{"compound": "SrCaSFe", "space_group": "P4mm, tetragonal", "method": "ML-r²SCAN", "wavelength of the reflectance dip [nm]": 468}
{"compound": "Mg2Hf2P3", "space_group": "C2/m, monoclinic", "method": "ML-r²SCAN", "DOS(E_F) [per eV per atom]": 0.325}
{"compound": "AlFe3Bi3P4O7", "space_group": "P-1", "method": "ML-r²SCAN", "transverse speed of sound [km s⁻¹]": 2.35}
{"compound": "BiAc3S3", "space_group": "R3c, rhombohedral", "method": "ML-r2SCAN+rVV10", "predicted V(dE_g/dV) [eV]": 1.44}